Machine-learning estimates, not calculations

Formula & Functional & Separation work [J/m2] \\
\hline
P4$_1$32 Nb$_3$Al$_2$C (100)/P4/mbm Hf$_3$Si$_2$ (100) & surrogate r2SCAN+rVV10 & 4.89 \\